ML-r²SCAN predicts that Al3 Co1 (No. 63) has a Fermi velocity vF (rms) of 5.38 ×10⁵ m/s.

ML-r²SCAN predicts that Al2 Sn2 Sr1 (No. 139) has a Fermi velocity vF (rms) of 9.4 ×10⁵ m/s.

ML-r²SCAN+rVV10 predicts that Ba1 La5 Pt6 (No. 162) has a Fermi velocity vF (rms) of 5.33 ×10⁵ m/s.

ML-r²SCAN gives Se8 Te12 V10 Zn5 (No. 167) a Fermi velocity vF (rms) of 1.07 ×10⁵ m/s.